Rough figures, taken from calculations and perturbed at random

approximate HSE06 predicts that a vacancy of Mg next to a vacancy of Mg in rock-salt MgO (remark: v_Mg–v_Mg(-4) may not be converged) has a defect-pair binding energy for v_Mg(-2) + v_Mg(-2) → v_Mg–v_Mg(-4) of -1.66 eV.

approximate HSE06 predicts that C on N's site next to Li on Ga's site in wurtzite GaN (remark: C_N–Li_Ga(+5) can rearrange into a lower defect; C_N–Li_Ga(+5) may not be converged; C_N–Li_Ga can rearrange into a lower defect; the host may rearrange around C_N(+3)) has a charge-conserving binding energy for C_N(+3) + Li_Ga(+1) + h⁺ → C_N–Li_Ga(+5) of 6.12 eV.

approximate r2SCAN gives S on O moving with a neighbouring V_O carrying total charge 0 in monoclinic HfO2 a long-range migration barrier (within the (1 0 0) plane) of 2.24 eV.

approximate HSE06 predicts that nitrogen in place of one oxygen atom next to a Cu_i interstitial in alpha-Al2O3 has a binding energy (positive if they attract) (between neutral defects) of 5.44 eV.

approximate HSE06 gives a nearest-neighbor pair of interstitial H and substitutional Si on the C sublattice in diamond (C) a binding energy of the pair in charge state -1 of -0.6 eV.

approximate HSE06 predicts that a single F interstitial in the first coordination shell of H at an interstitial site in InGaZnO4 in P2/m (an ordered alloy) (remark: F_i can rearrange into a lower defect) has a binding energy (positive if they attract) (F_i(-1) + H_i(+1) → F_i–H_i(0)) of 0.66 eV.

approximate HSE06 gives C on S's site next to W on Mo's site in molybdenite (MoS2) in P63/mmc a fixed-charge binding energy for C_S(-1) + W_Mo(0) → C_S–W_Mo(-1) of 0.11 eV.

approximate HSE06 predicts that a vacancy left by a missing O atom directly beside the N-on-O substitution in cubic Sc2O3 (remark: N_O–v_O(+6) may not be converged) has a binding energy (positive if they attract) (N_O(+4) + v_O(+2) → N_O–v_O(+6)) of -1.66 eV.

approximate HSE06 gives Cl on O's site next to N on O's site in β-Ga2O3 in C2/m an equilibrium binding energy at the conduction band's bottom of 0.73 eV.

approximate HSE06 predicts that Hf substituting for Zr as a nearest neighbour of the Zr monovacancy in monoclinic ZrO2 (remark: the host may rearrange around Hf_Zr–v_Zr(-1); Hf_Zr–v_Zr can rearrange into a lower defect) has a transition level above valence band (-1/-4) of 1.81 eV.

approximate HSE06 predicts that the O-on-C substitution and the O_i defect on neighbouring sites in 4H-SiC has a (+2/0) level measured from the valence band maximum of 0.1 eV.

approximate HSE06 predicts that a nearest-neighbor pair of N at a Se site and Cl at a Se site in 2H-WSe2 has a binding energy with pair and constituents neutral of 1.88 eV.

approximate HSE06 gives the Ga_As-Zn_Ga pair in ZB GaAs a pair binding energy for a Fermi level at the valence band's top of 0.58 eV.

approximate HSE06 gives a complex of carbon in place of one oxygen atom and substitutional magnesium on the silicon sublattice in alpha-quartz SiO2 in P3221 (remark: the host may rearrange around Mg_Si(0)) a binding energy with pair and constituents neutral of 5.03 eV.

approximate r2SCAN predicts that diffusing As interstitials carrying total charge +3 in CaF2 (fluorite-type) (remark: 3 of the search's elastic bands or relaxations gave no result, which could hide a lower path; r2SCAN's barrier changed by -0.37 eV from the smaller supercell to the larger, so it may not be converged in the cell's size; The lowest form's or the saddle's largest moves, in the smaller cell and then in HSE06, add up to over 0.8 Å, so HSE06's value is less sure) has an activation energy for migration (in all three dimensions) of 2.33 eV.

approximate HSE06 gives the nearest-neighbour pair of Mg on the B sublattice and C at a site normally held by B in hexagonal BN a binding energy associated with C_B(+1) + Mg_B(0) → C_B–Mg_B(+1) of 0.97 eV.